Estimated by a model fitted to DFT

Calculations on the Be–Al complex (Be_C–Al_Si) in 3C-SiC in F-43m, #216 with ML-estimated HSE yield an Eb (positive means attraction) for EF = Ev + Eg/2 of 0.33 eV.

With ML-predicted HSE, we obtain for the Mg–Ba complex (Mg_Zr–Ba_Zr) in monoclinic ZrO2 in P2_1/c, #14 (remark: shallow levels aren't counted) a (−2/−4) charge transition level above the VBM of 2.48 eV.

Calculations on the H–F complex (H_i–F_i) in ordered Hf0.5Zr0.5O2 in Pc, #7 (ordered alloy) with estimated HSE yield an Eb (positive means attraction) for F_i⁻¹ + H_i⁻¹ -> (F_i–H_i)⁻² of 0.23 eV.

Calculations on the N–F complex (N_i–F_O) in β-Ga2O3 with estimated HSE yield an Eb (positive means attraction) for F_O⁺¹ + N_i⁰ -> (F_O–N_i)⁺¹ of 0.13 eV.